Within ML-r2SCAN meta-GGA, amorphous Co₀.₇₇Ta₀.₂Si₀.₀₃ (remark: a learned potential made the glass) is found to have a formation energy relative to the pure elements of 0.03 eV per atom.
Within ML-r²SCAN+rVV10, amorphous Sn3Te83Se14 (remark: a learned potential made the glass) is found to have a formation energy relative to the pure elements of 0.09 eV per atom.
Within ML-r²SCAN+rVV10, amorphous Mo96Ca4 oxide (remark: a learned potential made the glass) is found to have a formation energy relative to the pure elements of -2.27 eV per atom.
Within ML-r²SCAN+rVV10, amorphous Ca₀.₆₆Si₀.₃₄O₁.₃₄ (remark: a learned potential made the glass) is found to have a formation energy relative to the pure elements of -3.25 eV per atom.
Within ML-r²SCAN+rVV10, amorphous Al₀.₆₉Si₀.₁₆B₀.₁₅O₁.₅₈ (remark: a learned potential made the glass) is found to have a formation energy relative to the pure elements of -3.06 eV per atom.
amorphous Ge25P7Se68 was studied in ML-r²SCAN+rVV10 (remark: a learned potential made the glass), where its formation energy relative to the pure elements equals -0.14 eV per atom.
amorphous Ta49Al40Zr11 oxynitride with 66% N was studied in ML-r²SCAN+rVV10 (remark: a learned potential made the glass), where its formation energy relative to the pure elements equals -1.94 eV per atom.
amorphous Bi55Zr38Hf7 oxide was studied in ML-r²SCAN+rVV10 (remark: a learned potential made the glass), where its formation energy relative to the pure elements equals -2.46 eV per atom.
amorphous TeSiOxNy (Te:Si = 67:33, O:N = 72:28) was studied in ML-r²SCAN+rVV10 (remark: a learned potential made the glass), where its formation energy relative to the pure elements equals -1.38 eV per atom.
amorphous Ta₀.₀₄Sb₀.₁₃Se₀.₈₃ was studied in ML-r²SCAN+rVV10 (remark: a learned potential made the glass), where its formation energy relative to the pure elements equals -0.07 eV per atom.
amorphous Ge₀.₂₉Te₀.₁₆Se₀.₅₅ was studied in ML-r²SCAN+rVV10 (remark: a learned potential made the glass), where its formation energy relative to the pure elements equals -0.14 eV per atom.
amorphous Al56B38Zr6 oxide was studied in ML-r²SCAN+rVV10 (remark: a learned potential made the glass), where its formation energy relative to the pure elements equals -2.99 eV per atom.
amorphous Al₀.₈₇P₀.₁₃O₁.₆₃ was studied in ML-r²SCAN+rVV10 (remark: a learned potential made the glass), where its formation energy relative to the pure elements equals -3.10 eV per atom.
amorphous Ni₀.₅₉Au₀.₁₉P₀.₂₂ was studied in ML-r2SCAN meta-GGA (remark: a learned potential made the glass), where its formation energy relative to the pure elements equals -0.25 eV per atom.
Within ML-r2SCAN meta-GGA, amorphous Zr₀.₄₄Mg₀.₄Ti₀.₁₆ (remark: a learned potential made the glass) is found to have a formation energy relative to the pure elements of 0.15 eV per atom.
Within ML-r²SCAN+rVV10, amorphous SiBOxNy (Si:B = 84:16, O:N = 35:65) (remark: a learned potential made the glass) is found to have a formation energy relative to the pure elements of -1.59 eV per atom.
amorphous Co₀.₆₇Ga₀.₁₂Nb₀.₁₂Cr₀.₀₉ was studied in ML-r2SCAN meta-GGA (remark: a learned potential made the glass), where its formation energy relative to the pure elements equals 0.08 eV per atom.
Within ML-r²SCAN+rVV10, amorphous Al₀.₄₅Si₀.₃₇Zr₀.₁₈O₁.₇₇₅ (remark: a learned potential made the glass) is found to have a formation energy relative to the pure elements of -3.17 eV per atom.
Within ML-r²SCAN+rVV10, amorphous Zn₀.₅₄In₀.₂₄Hf₀.₁₅W₀.₀₇O₁.₄₁ (remark: a learned potential made the glass) is found to have a formation energy relative to the pure elements of -2.09 eV per atom.
amorphous Ta₀.₆₈Nb₀.₁₇Si₀.₁₅O₂.₄₂₅ was studied in ML-r²SCAN+rVV10 (remark: a learned potential made the glass), where its formation energy relative to the pure elements equals -2.98 eV per atom.
amorphous C-H (24 at.% H, balance C, 1.752 g/cc) was studied in ML-r²SCAN+rVV10 (remark: a learned potential made the glass), where its formation energy relative to the pure elements equals 0.32 eV per atom.
amorphous Ga₀.₁₅Ag₀.₀₉Si₀.₃₁S₀.₄₅ was studied in ML-r²SCAN+rVV10 (remark: a learned potential made the glass), where its formation energy relative to the pure elements equals -0.32 eV per atom.
Within ML-r²SCAN+rVV10, amorphous Al₀.₇₉Ti₀.₂₁O₁.₆₀₅ (remark: a learned potential made the glass) is found to have a formation energy relative to the pure elements of -3.25 eV per atom.
Within ML-r²SCAN+rVV10, amorphous SrOxNy (O:N = 0:100) (remark: a learned potential made the glass) is found to have a formation energy relative to the pure elements of -0.82 eV per atom.